# A fitted model's guesses (not first-principles results)

Within ML-r²SCAN shifted to the HSE06 gap, CaZnAsH [P63mc] is found to have a refractive index at 589 nm (along c) of 2.9.

rubidium calcium cerium hydride (RbCaCeH6) [#8] was studied in ML-r²SCAN+U shifted to the HSE06 gap, where its refractive index at 589 nm (along c) equals 1.9.

Within ML-r²SCAN+rVV10 shifted to the HSE06 gap, Na3Ca2SbS6 [#83] is found to have a refractive index at 589 nm (along c) of 2.5.

Ag2PuF6 [P-31m] was studied in ML-r²SCAN shifted to the HSE06 gap, where its refractive index at 589 nm (along c) equals 1.7.

Within ML-r²SCAN+rVV10 shifted to the HSE06 gap, Ba2Si2Te [#122] is found to have a refractive index at 589 nm (along c) of 3.7.

Fe2TeO4 [#60] was studied in ML-r²SCAN shifted to the HSE06 gap, where its refractive index at 589 nm (along c) equals 2.3.

BaNi2Ge2O7 [Fmm2] was studied in ML-r²SCAN+U shifted to the HSE06 gap, where its refractive index at 589 nm (along c) equals 1.8.

lanthanum copper sulfide (LaCu3S3) [#148] was studied in ML-r²SCAN shifted to the HSE06 gap, where its refractive index at 589 nm (along c) equals 3.3.

magnesium zinc zirconium sulfide (Mg6Zn6ZrS14) [#140] was studied in ML-r²SCAN+rVV10 shifted to the HSE06 gap, where its refractive index at 589 nm (along c) equals 2.5.

CsBaYB6O12 [R3] was studied in ML-r²SCAN shifted to the HSE06 gap, where its refractive index at 589 nm (along c) equals 1.6.

Within ML-r²SCAN shifted to the HSE06 gap, potassium silver zirconium bromide (KAgZrBr6) [#149] is found to have a refractive index at 589 nm (along c) of 2.0.

NaAt [#186] was studied in ML-r²SCAN shifted to the HSE06 gap+SOC, where its refractive index at 589 nm (along c) equals 2.0.

FeGeVO6 [#102] was studied in ML-r²SCAN+U shifted to the HSE06 gap, where its refractive index at 589 nm (along c) equals 3.0.

Within ML-r²SCAN shifted to the HSE06 gap, cesium iron uranium oxide (CsFeUO6) [#163] is found to have a refractive index at 589 nm (along c) of 2.1.

Within ML-r²SCAN+rVV10 shifted to the HSE06 gap, KNaGa2BiSb7 [Pmn21] is found to have a refractive index at 589 nm (along c) of 4.5.

GaSeBr [#58] was studied in ML-r²SCAN shifted to the HSE06 gap+SOC, where its refractive index at 589 nm (along c) equals 2.4.

Within ML-r²SCAN+rVV10 shifted to the HSE06 gap, C6H4BCl3N2Se [C2/m] is found to have a refractive index at 589 nm (along c) of 2.2.

Ac2SbN [Pnma] was studied in ML-r²SCAN+rVV10 shifted to the HSE06 gap, where its refractive index at 589 nm (along c) equals 3.7.

CaSc4CuAsS5O [#1] was studied in ML-r²SCAN shifted to the HSE06 gap, where its refractive index at 589 nm (along c) equals 3.2.

Within ML-r²SCAN+rVV10 shifted to the HSE06 gap, ZnGa2Se4 [P63mc] is found to have a refractive index at 589 nm (along c) of 3.0.

Within ML-r²SCAN shifted to the HSE06 gap, strontium carbide (SrC2) [#166] is found to have a refractive index at 589 nm (along c) of 2.0.

scandium bromide (Sc2Br3) [#12] was studied in ML-r²SCAN+rVV10 shifted to the HSE06 gap, where its refractive index at 589 nm (along c) equals 2.6.

Within ML-r²SCAN+rVV10 shifted to the HSE06 gap, Ca2GaSbSe5 [Cmc21] is found to have a refractive index at 589 nm (along c) of 3.5.

PbBi2Br2 [R-3m] was studied in ML-r²SCAN+rVV10 shifted to the HSE06 gap, where its refractive index at 589 nm (along c) equals 3.6.